Estimates, from a fitted model

Columns: ML-estimated Debye temperature [kelvins]; ML-estimated Young modulus [GPa]; ML-estimated thermal conductivity [W m⁻¹ K⁻¹]
Mo$_{0.5}$Co$_{0.5}$: 420 259 34.5
Ti$_{2}$BS: 650 270 31.1
Mn1.505Mg0.645Ir5Si2: 300 256 7.7
Co$_{2.04}$Fe$_{0.27}$Ru$_{0.8}$Al$_{0.89}$: 430 225 40.6
YFe$_{0.81}$Cr$_{0.19}$O$_{3}$: 530 210 3.93
LaAlTl: 230 92 10.0
WSn$_{2}$: 300 183 14.3
LuSi$_{2}$Mo$_{2}$C$_{0.75}$Br$_{0.25}$ [P4/mmm, no. 123]: 370 218 11.9
ScRh$_{3}$B$_{0.77}$C$_{0.23}$: 400 243 20.5
CaFe$_{2}$Al$_{9}$ [P6/mmm, no. 191]: 490 142 7.0
TiFe5P3: 540 281 4.94
HfNbSm: 180 75 10.5
Cr$_{0.7}$Fe$_{1.3}$As: 350 160 2.84
Ga$_{11}$Ir: 280 105 21.8
Rb$_{2}$CF$_{3}$: 200 22.4 0.89
LaNbGe$_{3}$: 320 161 3.37
Ho$_{2}$In$_{8}$Ir: 210 92 34.8
La$_{2}$Si$_{4}$Ru$_{5}$: 370 202 16.8
Rh$_{0.7}$Zr$_{0.3}$As$_{1.4}$Se$_{0.5}$: 320 165 3.86
TlNi3: 250 128 10.1
Mn$_{2}$Os$_{2}$O$_{7}$: 440 191 5.5
La$_{2}$Fe$_{5}$Si$_{4}$: 420 184 3.48
NaBeTa3O9: 450 208 1.88
Ba2CrCaO6: 400 131 2.64